Provenance: each value below was estimated by a machine-learned model emulating the named method, and none was calculated or measured. Some random noise has been added.

Estimated HSE06 neutral-state binding energy for Au on the Ge sublattice as a nearest neighbour of the S-on-Ge substitution in germanium: 1.8 eV.
Estimated HSE06 puts the binding energy (energy released when two neutral defects form a neutral pair) for a defect pair in SiGe, ordered as zinc blende (the real alloy is random) with interstitial S next to one Nb atom in place of a host Ge atom at 2.7 eV.
If you need the cumulative binding energy for the Te2C2V complex in Ge (remark: all defects neutral), estimated HSE06 gives 5.34 eV.
In estimated HSE06, the interstitial trapping energy associated with the complex formed when the F interstitial joins a vacant site bordered by two Ge in substitutional positions in silicon (remark: all defects neutral) is 2.9 eV.
Our estimated HSE06 estimate of the incremental binding energy (separate cluster and interstitial minus the combined complex, all neutral) for one Sc atom in an interstitial position attached to a complex of one vacancy and four Se on adjoining lattice sites in Si (Fd-3m) is 1.36 eV.
In this work, the interstitial-to-cluster binding energy for an interstitial Mo atom held at a monovacancy with one Be substituted in its first shell in Si (Fd-3m) (remark: all defects neutral) at the estimated HSE06 level is about 2.99 eV.
Result for the Li interstitial in the first coordination shell of substitutional Be on the Si site in SiGe (F-43m) (remark: all defects neutral), estimated HSE06 level, defect-defect binding energy: 1.4 eV.
For a pair of adjacent defects in SiGe, ordered as zinc blende (the real alloy is random) comprising one Pt atom in place of a host Si atom and the Ca-on-Si substitution, the binding energy (neutral pair relative to its separate neutral parts, positive if bound) expected from estimated HSE06 is 1.3 eV.
Going by estimated HSE06, the binding energy (cost of moving the two defects far apart, all species neutral) for substitutional vanadium on the Si site with a substitutional Mn atom as its nearest neighbour in silicon should be about 3.3 eV.
Property: binding energy; system: one Se atom in place of a host Si atom directly beside one Zn atom in an interstitial position in silicon (remark: all defects neutral); estimated HSE06 value: about 1.0 eV.
In the estimated HSE06 description of the first-neighbour pair formed by Ni at an interstitial site and the Cd-on-Si substitution in Si, the association energy (energy released on pairing, with all species neutral) is 1.5 eV.
Next is a defect pair in SiGe, ordered as zinc blende (the real alloy is random) with In substituting for Si next to Pt at a site normally held by Si (remark: all defects neutral), where estimated HSE06 puts the defect-pair binding energy at 0.1 eV.
Estimated HSE06 neutral binding energy (referenced to the two isolated neutral defects, positive if pairing is favoured) for Bi substituting for Ge paired with a single Ni interstitial at nearest-neighbour distance in germanium: about 0.3 eV.
The estimated HSE06 functional places the overall binding energy for the AsSn3V cluster in Ge (remark: all defects neutral) at 3.03 eV.
The estimated HSE06 value of the capture energy (drop in energy on adding one neutral interstitial to the neutral cluster) for a vacancy decorated with two Ge on adjacent substitutional sites in silicon with a single C interstitial attached is about 5.7 eV.
Evaluating the total cluster binding energy for a dopant-vacancy complex of composition SbSn3V in germanium (remark: all defects neutral) with estimated HSE06 gives 2.81 eV.
Modelling one Li atom in place of a host Ge atom and Be occupying one Ge site in adjacent positions in the SiGe lattice with estimated HSE06, one finds that the pairing energy (isolated neutral defects minus neutral pair, positive if bound) is 0.66 eV.
